Machine-learning estimates, not calculations

ZrSi₂(010) grown on PdAs₂(100) was studied in ML-estimated r²SCAN+rVV10, where its work of separation W_sep equals 2.6 J/m².
Within ML-estimated r²SCAN+rVV10, Zn(0001) grown on Gd₂Ti₂O₇(100) (remark: this method failed a lab check: work of separation) is found to have a work of separation W_sep of 0.6 J/m².
TiAl(101) grown on MgF₂(100) was studied in ML-estimated r²SCAN+rVV10 (remark: this method failed a lab check: work of separation), where its work of separation W_sep equals 0.5 J/m².
Within ML-estimated r²SCAN+rVV10, Ta(110) grown on B₂O₃(01-11) (remark: this method failed a lab check: work of separation) is found to have a work of separation W_sep of 1 J/m².
Within ML-estimated r²SCAN+rVV10, ZrPtGe(001) grown on CoPt(100) is found to have a work of separation W_sep of 4 J/m².
Within ML-estimated r²SCAN+rVV10, Pm-3m PaIr3(110) on F-43m LiAlSi(110) (remark: this method failed a lab check: work of separation) is found to have a work of separation W_sep of 4.1 J/m².
Within ML-estimated r²SCAN+rVV10, TiN(100) grown on GeSe(100) (remark: this method failed a lab check: work of separation) is found to have a work of separation W_sep of 0.8 J/m².
LaZn₅(0001) grown on GdScO₃(110) was studied in ML-estimated r²SCAN+rVV10 (remark: this method failed a lab check: work of separation), where its work of separation W_sep equals 1.5 J/m².
Within ML-estimated r²SCAN+rVV10, cubic HfO₂(110) grown on NiSi₃P₄(100) is found to have a work of separation W_sep of 0.6 J/m².
a Pb(111) coating on TaN-terminated Ta₂N(−12−11) was studied in ML-estimated r²SCAN+rVV10 (remark: this method has passed no lab check, and failed one on pairs that react), where its work of separation W_sep equals 1.9 J/m².
Within ML-estimated r²SCAN+rVV10, Cmcm LaRh(010) on I41/amd Mo2N(100) is found to have a work of separation W_sep of 2.5 J/m².
MgCu₂(100) grown on VH₂(111) was studied in ML-estimated r²SCAN+rVV10, where its work of separation W_sep equals 2.1 J/m².